{"formula": "α-CdP2(100)/tetragonal ZnGa2Te4(100)", "xc": "ML-r²SCAN+rVV10 with HSE06 band edges", "valence-band edge of CdP2 above that of ZnGa2Te4 [eV]": 0.23}
{"formula": "tetragonal CuAlS2(110)/tetragonal Ba2PbO4(110), lattice match 2", "xc": "ML-r²SCAN+rVV10 with HSE06 band edges", "valence-band edge of CuAlS2 above that of Ba2PbO4 [eV]": 1.24}
{"formula": "Pm-3m CsPbBr3(100) on Ibam SiS2(110)", "xc": "ML-r²SCAN+rVV10 with HSE06 band edges", "valence-band edge of CsPbBr3 above that of SiS2 [eV]": 2.29}
{"formula": "orthorhombic MgSiN2(100)/cubic CsBr(100)", "xc": "ML-r²SCAN+rVV10 with HSE06 band edges", "valence-band edge of MgSiN2 above that of CsBr [eV]": 1.22}